Estimated by a model fitted to DFT

| formula | space group | system | theory | remark | result |
|---|---|---|---|---|---|
| wurtzite ZnO | No. 186 | iron diffusing interstitially, 1+ charge state | surrogate HSE06 hybrid DFT | - | migration barrier 0.47 eV |
| monoclinic ZrO2 | - | (Cl_O + N_i) complex | ML-predicted HSE06 hybrid DFT | - | complex binding energy (positive = bound) for E_F at the CBM 0.52 eV |
| alpha-GaN | - | (C_Ga + Ga_i) complex | ML-estimated HSE06 hybrid DFT | - | complex binding energy (positive = bound) for (C_Ga–Ga_i)^{••••} formed from C_Ga^{•} + Ga_i^{•••} 1.16 eV |
| m-HfO2 | - | (Si_O + Y_Hf) complex | ML-predicted HSE06 hybrid DFT | shallow levels aren't counted | (3+/+) transition level above the valence band 2.9 eV |
| diamond cubic Si | - | (Sb_Si + Cu_i) complex | ML-estimated HSE06 hybrid DFT | shallow levels aren't counted | (+/0) donor level below the conduction band 0.25 eV |
| 3C-SiC | No. 216 | (Br_C + K_i) complex | ML-estimated HSE06 hybrid DFT | shallow levels aren't counted | (+/0) donor level above the valence band 2.09 eV |
| rutile TiO2 | P42/mnm | Fe on Ti's site next to Se on O's site | ML-predicted HSE06 hybrid DFT | - | complex binding energy (positive = bound) for Fermi level at the host's own trapped hole's level 0.34 eV |
| ordered Hf0.5Zr0.5O2 | No. 7 | (Ta_Hf + W_Hf) complex, chemically ordered alloy | estimated HSE06 hybrid DFT | - | complex binding energy (positive = bound) for (Ta_Hf–W_Hf)^{×} formed from Ta_Hf^{×} + W_Hf^{×} 0.22 eV |
| corundum (Al2O3) | - | (Te_O + O_i) complex | ML-estimated HSE06 hybrid DFT | shallow levels aren't counted | (0/2-) transition level above the valence band 4.43 eV |
| quartz (SiO2) | No. 154 | (Ca_Si + Lu_Si) complex | estimated HSE06 hybrid DFT | - | complex binding energy (positive = bound) for E_F at the CBM -1.5 eV |
| hexagonal La2O3 | No. 164 | silver diffusing interstitially, neutral charge state | ML-estimated r2SCAN meta-GGA | - | migration barrier 0.74 eV |
| zinc-blende GaAs | - | (Cl_As + Zr_Ga) complex | ML-predicted HSE06 hybrid DFT | - | complex binding energy (positive = bound) for (Cl_As–Zr_Ga)^{•••} formed from Cl_As^{••} + Zr_Ga^{•} -0.47 eV |
| tetragonal rutile SnO2 | - | (As_O + Nb_Sn) complex | estimated HSE06 hybrid DFT | - | complex binding energy (positive = bound) for neutral pair from neutral constituents 1.5 eV |
| rutile GeO2 | P42/mnm | Cl on O's site next to interstitial K | surrogate HSE06 hybrid DFT | - | complex binding energy (positive = bound) for (Cl_O–K_i)^{••} formed from Cl_O^{•} + K_i^{•} -0.25 eV |
| zinc-blende BN | No. 216 | chromium diffusing interstitially, 2+ charge state | surrogate r2SCAN meta-GGA | - | migration barrier 2.56 eV |
| bixbyite In2O3 | No. 206 | (F_O + La_In) complex | ML-predicted HSE06 hybrid DFT | - | complex binding energy (positive = bound) for E_F at the CBM 0.16 eV |